Machine-learning estimates, not calculations

Within surrogate r2SCAN+rVV10, tetragonal Mo3B2 (100) with a cubic Ta (110) overlayer is found to have a work per unit area to separate the interface into two free surfaces of 5.62 J/m^2.
Zr (0001) deposited on CrB-structured YSi (010) was studied in surrogate r2SCAN+rVV10 (remark: this method has passed no lab check, and failed one on pairs that react), where its reversible work per unit area to separate the interface into two free surfaces equals 2.39 J/m^2.
tetragonal Bi2MgO6 (101) with an orthorhombic Cu2GeTe3 (121) overlayer was studied in surrogate r2SCAN+rVV10 (remark: this method failed a lab check: work of separation), where its work per unit area to separate the interface into two free surfaces equals 1.7 J/m^2.
Within surrogate r2SCAN+rVV10, orthorhombic PtSi (011) with an orthorhombic NbB (111) overlayer is found to have a work per unit area to separate the interface into two free surfaces of 3.17 J/m^2.
Within surrogate r2SCAN+rVV10, hexagonal BaAgSb (10-10) with a cubic Ni (110) overlayer (remark: this method failed a lab check: work of separation) is found to have a work per unit area to separate the interface into two free surfaces of 1.67 J/m^2.
tetragonal MoO2 (100) with a cubic ZrIr3 (100) overlayer was studied in surrogate r2SCAN+rVV10, where its work per unit area to separate the interface into two free surfaces equals 2.65 J/m^2.
Within surrogate r2SCAN+rVV10, orthorhombic Nb3B4 (001) with a cubic VIr3 (110) overlayer is found to have a work per unit area to separate the interface into two free surfaces of 5.08 J/m^2.
Be (0001) deposited on Ca-terminated orthorhombic perovskite-structured CaZrO3 (010) was studied in surrogate r2SCAN+rVV10 (remark: this method failed a lab check: a work of adhesion's change between two substrates), where its reversible work per unit area to separate the interface into two free surfaces equals 1.31 J/m^2.
orthorhombic Zr3AlN (001) with a cubic TiRe (100) overlayer was studied in surrogate r2SCAN+rVV10, where its work per unit area to separate the interface into two free surfaces equals 5.36 J/m^2.
Within surrogate r2SCAN+rVV10, Fd-3m LuRh2(100) on P-1 HfZrO4(001) [baddeleyite (001)] (remark: this method failed a lab check: work of separation) is found to have a work per unit area to separate the interface into two free surfaces of 2.32 J/m^2.
Within surrogate r2SCAN+rVV10, TiAl (101) deposited on La-terminated X1 oxyorthosilicate-structured La2SiO5 (010) (remark: this method failed a lab check: a work of adhesion's change between two substrates) is found to have a reversible work per unit area to separate the interface into two free surfaces of 1.46 J/m^2.
trigonal Ta2C (10-10) with a hexagonal AlTi4N3 (0001) overlayer was studied in surrogate r2SCAN+rVV10, where its work per unit area to separate the interface into two free surfaces equals 7.46 J/m^2.